Surrogate-model predictions

Compound  Theory  Remark  Result
Im-3m Nb(111) on Fm-3m AgBr(111)  estimated r2SCAN+rVV10  this method failed a lab check: work of separation  work of interfacial separation 2.14 J m⁻²
Y (0001)–Li2O (110) (antifluorite structure) interface  estimated r2SCAN+rVV10  this method failed a lab check: a work of adhesion's change between two substrates  work of separation (WoS) 1.46 J m⁻²
film of CoGa3 (111) on Ti (0001)  estimated r2SCAN+rVV10  -  work of interfacial separation 3.79 J m⁻²
Al(001) on CaMoO4(001) (scheelite structure)  estimated r2SCAN+rVV10  this method failed a lab check: a work of adhesion's change between two substrates  work of separation (WoS) 0.92 J m⁻²
film of Ni2Si (001) on FeAl3Si2 (001)  estimated r2SCAN+rVV10  -  work of interfacial separation 3.75 J m⁻²
film of LaBi (100) on LiH (100)  estimated r2SCAN+rVV10  this method failed a lab check: work of separation  work of interfacial separation 0.4 J m⁻²
film of TaIr3 (111) on PbO (100)  estimated r2SCAN+rVV10  this method failed a lab check: work of separation  work of interfacial separation 1.15 J m⁻²
film of TaB (001) on LaGa2 (10-11)  estimated r2SCAN+rVV10  -  work of interfacial separation 2.77 J m⁻²
Pm-3m Ca3SnO(110) on Cmc21 BaZnF4(010)  estimated r2SCAN+rVV10  -  work of interfacial separation 0.68 J m⁻²
film of Cr2AlC (0001) on PbSe (110)  estimated r2SCAN+rVV10  this method failed a lab check: work of separation  work of interfacial separation 2.34 J m⁻²
Ru (0001)–BaO (110) (rock salt structure) interface  estimated r2SCAN+rVV10  this method failed a lab check: a work of adhesion's change between two substrates  work of separation (WoS) 1.25 J m⁻²
Al (001)–BN (0001) (layered boron nitride structure) interface  estimated r2SCAN+rVV10  this method failed its lab check  work of separation (WoS) 0.3 J m⁻²
P63/mmc Re(10-11) on Im-3m Mo(110)  estimated r2SCAN+rVV10  -  work of interfacial separation 5.91 J m⁻²
film of Ti5Se4 (110) on RuSb2 (101)  estimated r2SCAN+rVV10  this method failed a lab check: work of separation  work of interfacial separation 1.42 J m⁻²
film of HfRu (100) on Ta2Te3 (20-1)  estimated r2SCAN+rVV10  -  work of interfacial separation 1.95 J m⁻²
Pm-3m HoTl(110) on R-3m RbSmO2(0001)  estimated r2SCAN+rVV10  this method failed a lab check: work of separation  work of interfacial separation 0.39 J m⁻²
Im-3m Ra(110) on Pm-3m MgAu(100)  estimated r2SCAN+rVV10  -  work of interfacial separation 1.73 J m⁻²
Ce (111)–OsB2 (110) (ruthenium diboride structure) interface  estimated r2SCAN+rVV10  this method has passed no lab check, and failed one on pairs that react  work of separation (WoS) 3.73 J m⁻²
P63/mmc Tm(10-11) on P63/mmc K3Bi(10-10)  estimated r2SCAN+rVV10  this method failed a lab check: work of separation  work of interfacial separation 0.79 J m⁻²
film of W2B (001) on ZnSb (100)  estimated r2SCAN+rVV10  this method failed a lab check: work of separation  work of interfacial separation 3.11 J m⁻²
K (110)–Ta2C (0001) (anti-CdI2 structure) interface  estimated r2SCAN+rVV10  this method has passed no lab check, and failed one on pairs that react  work of separation (WoS) 1.01 J m⁻²
film of Fe (100) on TlBiS2 (01-12)  estimated r2SCAN+rVV10  this method failed a lab check: work of separation  work of interfacial separation 2.1 J m⁻²
film of P (010) on ZnGeAs2 (110)  estimated r2SCAN+rVV10  -  work of interfacial separation 0.25 J m⁻²
film of FePt (100) on CaCd2Sb2 (0001)  estimated r2SCAN+rVV10  this method failed a lab check: work of separation  work of interfacial separation 2.12 J m⁻²